These calculated values have been blurred a little, so none is exact

WS2 in P63/mmc, Cl migration by the interstitial mechanism, bulk 2H, charge -1 by approximate r2SCAN (remark: r2SCAN's barrier changed by -0.32 eV from the smaller supercell to the larger, so it may not be converged in the cell's size) => 2D migration barrier in the (0 0 1) plane 1.52 eV
SiC in P63mc, S–vacancy pair moving on the Si sublattice, 4H, q = -2 by approximate r2SCAN => 2D migration barrier in the (0 0 1) plane 4.47 eV
Pt in Fm-3m, interstitial He (He(i)) diffusion, fcc by approximate r2SCAN => 3D migration barrier 0.35 eV
TiO2 in P42/mnm, Si migration by the vacancy mechanism, rutile, on Ti's site, paired with a vacancy of Ti, charge -4 by approximate r2SCAN => 3D migration barrier 1.78 eV
Sc2O3 in Ia-3, Cl migration by the interstitial mechanism, bixbyite, charge -1 by approximate r2SCAN (remark: In r2SCAN a form with the displaced host atom further from the guest, or the host further rearranged, lies up to 0.6 eV below the lowest compact form) => 3D migration barrier 1.71 eV
AlLaO3 in R-3c, interstitial Sb (Sb(i)) diffusion, rhombohedral, q = +1 by approximate r2SCAN (remark: r2SCAN's barrier changed by -0.58 eV from the smaller supercell to the larger, so it may not be converged in the cell's size; The lowest form's or the saddle's largest moves, in the smaller cell and then in HSE06, add up to over 0.8 Å, so HSE06's value is less sure) => 3D migration barrier 2.33 eV
ZnTe in F-43m, Sc migration by the vacancy mechanism, zinc-blende, on Zn's site, paired with a vacancy of Zn, charge -1 by approximate r2SCAN => 3D migration barrier 0.85 eV
AlN in P63mc, interstitial Ga (Ga(i)) diffusion, wurtzite, q = +3 by approximate HSE06 => 2D migration barrier in the (0 0 1) plane 0.91 eV
LiTaO3 in R3c, Ru migration by the interstitial mechanism, rhombohedral, charge +2 by approximate HSE06 => 3D migration barrier 3.08 eV
Si in Fd-3m, B migration by the vacancy mechanism, diamond-cubic, on Si's site, paired with a vacancy of Si, charge -1, unpaired electrons: 2 by approximate r2SCAN => 3D migration barrier 2.29 eV
WSe2 in P63/mmc, N–vacancy pair moving on the Se sublattice, bulk 2H, q = -1 by approximate r2SCAN => 2D migration barrier in the (0 0 1) plane 2.82 eV
Ag in Fm-3m, Zn–vacancy pair moving on the Ag sublattice, fcc by approximate r2SCAN => 3D migration barrier 0.39 eV
MgO in Fm-3m, Ge migration by the interstitial mechanism, rock-salt, charge 0 by approximate r2SCAN => 2D migration barrier in the (1 1 1) plane 0.3 eV
SiGe in F-43m, Sb migration by the interstitial mechanism, ordered zinc-blende, charge -1 by approximate r2SCAN => 2D migration barrier in the (1 -1 -1) plane 0.98 eV
GaP in F-43m, interstitial Sn (Sn(i)) diffusion, zinc-blende, q = 0 by approximate HSE06 => 3D migration barrier 0.57 eV
GeO2 in P3121, interstitial Zr (Zr(i)) diffusion, α-quartz, q = +2 by approximate r2SCAN (remark: At the highest saddle the closed shell isn't the lowest electronic state) => migration barrier height along [0 0 1] 2.44 eV
Y2O3 in Ia-3, Si migration by the interstitial mechanism, bixbyite, charge 0 by approximate HSE06 => 3D migration barrier 1.15 eV
ZnO in P63mc, Al–vacancy pair moving on the Zn sublattice, wurtzite, q = -1 by approximate r2SCAN => 2D migration barrier in the (0 0 1) plane 1.37 eV
BN in P63/mmc, interstitial Fe (Fe(i)) diffusion, hexagonal, q = +1, unpaired electrons: 3 by approximate r2SCAN => 2D migration barrier in the (0 0 1) plane 0.18 eV
InP in F-43m, N migration by the vacancy mechanism, zinc-blende, on P's site, paired with a vacancy of P, charge -1 by approximate HSE06 => 3D migration barrier 1.18 eV
La2O3 in P-3m1, interstitial Ti (Ti(i)) diffusion, hexagonal, q = +4 by approximate HSE06 (remark: The lowest form's or the saddle's largest moves, in the smaller cell and then in HSE06, add up to over 0.8 Å, so HSE06's value is less sure) => 2D migration barrier in the (0 0 1) plane 0.58 eV
ZrO2 in P21/c, interstitial Ar (Ar(i)) diffusion, monoclinic, q = 0 by approximate r2SCAN => 2D migration barrier in the (1 0 0) plane 2.26 eV